- amorphous SiO₂/HfO₂ with a mixed-oxide dipole layer (75% Al, 25% Ba): ML-r2SCAN (remark: a learned potential made the glass; this method failed a lab check; the HfO2 is largely crystalline) ΔVth -0.402 V
- amorphous SiO₂/HfO₂ with a mixed-oxide dipole layer (50% Sr, 50% Ta): ML-r2SCAN (remark: a learned potential made the glass; this method failed a lab check; the HfO2 is largely crystalline) ΔVth -0.639 V
- amorphous SiO₂/HfO₂ with a mixed-oxide dipole layer (50% Eu, 50% P): ML-r2SCAN (remark: a learned potential made the glass; this method failed a lab check; the HfO2 is largely crystalline) ΔVth -0.412 V
- amorphous SiO₂/HfO₂ gate stack with SnO_x dipole layer: ML-r2SCAN (remark: a learned potential made the glass; this method failed a lab check; the HfO2 is largely crystalline) ΔVth -0.016 V
- amorphous SiO₂/HfO₂ with a mixed-oxide dipole layer (75% Ge, 25% Tb): ML-r2SCAN (remark: a learned potential made the glass; this method failed a lab check; the HfO2 is largely crystalline) ΔVth -0.134 V
- amorphous SiO2/HfO2 with an oxide layer of 75% Cs and 25% Sc: ML-r2SCAN (remark: a learned potential made the glass; this method failed a lab check; the HfO2 is largely crystalline) ΔVth -1.746 V
- amorphous SiO2/HfO2 with an oxide layer of 75% Yb and 25% Ti: ML-r2SCAN (remark: a learned potential made the glass; this method failed a lab check; the HfO2 is largely crystalline) ΔVth -0.153 V
- amorphous SiO₂/HfO₂ with a mixed-oxide dipole layer (75% Nb, 25% Eu): ML-r2SCAN (remark: a learned potential made the glass; this method failed a lab check; the HfO2 is largely crystalline) ΔVth -0.209 V
- amorphous SiO₂/HfO₂ with a mixed-oxide dipole layer (75% Rb, 25% Sc): ML-r2SCAN (remark: a learned potential made the glass; this method failed a lab check; the HfO2 is largely crystalline) ΔVth -1.669 V
- amorphous SiO2/HfO2 with an oxide layer of 75% Ba and 25% Nd: ML-r2SCAN (remark: a learned potential made the glass; this method failed a lab check; the HfO2 is largely crystalline) ΔVth -1.200 V
- a-SiO₂/SrO_x/a-HfO₂ (10.9×10¹⁴ Sr atoms/cm² in the interlayer): ML-r2SCAN (remark: a learned potential made the glass; this method failed a lab check; the HfO2 is largely crystalline) ΔVth -1.148 V
- amorphous SiO₂/HfO₂ with a mixed-oxide dipole layer (75% Sn, 25% Yb): ML-r2SCAN (remark: a learned potential made the glass; this method failed a lab check; the HfO2 is largely crystalline) ΔVth -0.052 V